| crystal | symmetry | theory | R(650 nm) [%] |
|---|---|---|---|
| CaMgCu10 | Pmmm | ML-r2SCAN | 72 |
| Ga4Pd5Bi4 | R3m | ML-r2SCAN | 64 |
| La7Al2Au6Se2 | C2/m | ML-r2SCAN | 53 |
| Mn3Zn2Bi | Cmmm | ML-r2SCAN | 56 |
| Ba2Sc | P4/mmm | ML-r2SCAN | 55 |
| Sc2VZnO2 | P4/mmm | ML-r2SCAN | 45 |
| YRh4ZnMg2 | P4/mmm | ML-r2SCAN | 56 |
| CrRuPtZn | I-4m2 | ML-r2SCAN | 62 |
| Sc9Fe8Co4Pd2Pt4 | P4mm | ML-r2SCAN | 56 |
| Ti5Nb5Co6Ag4 | P4/mmm | ML-r2SCAN | 56 |
| MgRh2Si2 | I4/mmm | ML-r2SCAN | 55 |
| VMoC | P3m1 | ML-r2SCAN | 56 |
| Y4Zn3Zr | P4/mmm | ML-r2SCAN | 50 |
| Y3Cu2Ge4 | C2/m | ML-r2SCAN | 51 |
| Pd3Te2Se6 | R-3 | ML-r2SCAN | 44 |
| Ti3Ni2Sr3 | P-62m | ML-r2SCAN | 52 |
| Zr3Pt | Cmcm | ML-r2SCAN | 61 |
| La3Zn9Al2 | Immm | ML-r2SCAN | 63 |
| Ag2Ga2Bi | P4/mbm | ML-r2SCAN | 80 |
| YScHf2As4 | P2/m | ML-r2SCAN | 31 |
| TiTa3 | C2/m | ML-r2SCAN | 62 |
| Zr5IrSb3 | P6_3/mcm | ML-r2SCAN | 53 |
| Zr4MgCu2 | Cmmm | ML-r2SCAN | 60 |
| InAgIr | Cmcm | ML-r2SCAN | 54 |